Neural-network predictions (not simulated directly).

compound & theory & remark & work of separation [J/m²] \\
\hline
Fe(110) on Si-ended La2SiO5(010) (X1 oxyorthosilicate structure) & ML-r2SCAN+rVV10 & this method failed a lab check & 1.21 \\